Machine-learning estimates, not calculations

When a lithium interstitial neighboring tantalum replacing hafnium in monoclinic hafnium dioxide (space group P21/c) is calculated with ML-HSE06 (remark: shallow levels aren't counted), the trap depth Ec − Et (1+/0) is 0.91 eV.
We ran ML-predicted HSE06 on Ga on C's site next to Zn on C's site in 4H-SiC (space group P63mc) and found that its binding energy Eb for Ga_C[1-] + Zn_C[0] → (Ga_C-Zn_C)[1-] (energy released on pairing) is 0.89 eV.
We ran estimated HSE06 on antimony replacing gallium neighboring iron replacing gallium in beta-gallia (space group C2/m) (remark: shallow levels aren't counted) and found that its trap level Et − Ev (0/1-) is 3.81 eV.
We ran estimated HSE06 on interstitial Ga next to interstitial Li in wurtzite GaN (space group P63mc) (remark: shallow levels aren't counted) and found that its trap level Et − Ev (4+/2+) is 1.54 eV.
We ran ML-estimated HSE06 on tin replacing lanthanum neighboring nitrogen replacing oxygen in rhombohedral lanthanum aluminum oxide (space group R-3c) and found that its binding energy Eb for Fermi energy at the valence band edge (energy released on pairing) is 0.33 eV.
We ran ML-HSE06 on Al on Ge's site next to interstitial Ni in diamond-cubic Ge (space group Fd-3m) (remark: shallow levels aren't counted) and found that its trap depth Ec − Et (0/1-) is 0.46 eV.
We ran ML-HSE06 on zinc replacing hafnium neighboring arsenic replacing hafnium in ordered Hf0.5Zr0.5O2 (space group Pc) (an ordered alloy) (remark: shallow levels aren't counted) and found that its trap level Et − Ev (1+/0) is 1.06 eV.
When indium replacing zinc neighboring germanium replacing zinc in zinc telluride (ZnTe) (space group F-43m) is calculated with ML-HSE06, the binding energy Eb for Ge_Zn[2+] + In_Zn[1+] → (Ge_Zn-In_Zn)[3+] (energy released on pairing) is -0.51 eV.
When interstitial tellurium diffusion in aluminium nitride (AlN) (space group P63mc) (wurtzite, net charge 0) is calculated with ML-HSE06, the migration barrier is 1.48 eV.
We ran surrogate r²SCAN on interstitial sodium diffusion in magnesium monoxide (MgO) (space group Fm-3m) (rock-salt, singly positive) and found that its migration barrier is 1.17 eV.
When interstitial molybdenum diffusion in aluminium oxide (Al2O3) (space group C2/m) (θ-phase, triply positive) is calculated with estimated r²SCAN, the migration barrier is 1.34 eV.
When interstitial nickel diffusion in zirconium oxide (ZrO2) (space group P42/nmc) (tetragonal, doubly positive) is calculated with ML-r²SCAN, the migration barrier is 2.15 eV.
When a beryllium interstitial neighboring beryllium replacing silicon in β-trisilicon tetranitride is calculated with surrogate HSE06, the binding energy Eb for Be_Si[2-] + Be_i[2+] → (Be_Si-Be_i)[0] (energy released on pairing) is 4.07 eV.
We ran surrogate HSE06 on zinc replacing indium neighboring silver replacing gallium in CuAu-I ordered In0.5Ga0.5As (an ordered alloy) and found that its binding energy Eb for Ag_Ga[0] + Zn_In[1-] → (Ag_Ga-Zn_In)[1-] (energy released on pairing) is 0.09 eV.
We ran estimated HSE06 on selenium replacing sulfur neighboring lanthanum replacing zinc in cubic zinc(II) sulfide and found that its binding energy Eb for Fermi energy at the conduction band edge (energy released on pairing) is 0.04 eV.
We ran ML-HSE06 on a vacancy of In next to interstitial O in InGaZnO4 (space group P2/m) (an ordered alloy) and found that its binding energy Eb for v_In[0] + O_i[1+] → (v_In-O_i)[1+] (energy released on pairing) is 2.28 eV.